These calculated values have been blurred a little, so none is exact.

Density functional theory with approximate HSE06 puts the binding energy (neutral defects, positive means attraction) for S at the N position complexed with As at the N position in GaN at about 0.34 eV.
The value we adopt for the approximate HSE06 binding energy (neutral defects, positive means attraction) of a vacancy of Mg next to a vacancy of Mg in MgO (Fm-3m) (remark: v_Mg–v_Mg(0) can rearrange into a lower defect; the host may rearrange around v_Mg–v_Mg(0)) is 1.57 eV.
For N on C's site next to Si on C's site in 4H-SiC (P63mc), the binding energy (neutral defects, positive means attraction) at the approximate HSE06 level of theory is about -0.51 eV.
The approximate HSE06 data give the binding energy (neutral defects, positive means attraction) for a vacant Ga site complexed with S at the P position in GaP (remark: v_Ga can rearrange into a lower defect) as 3.06 eV.
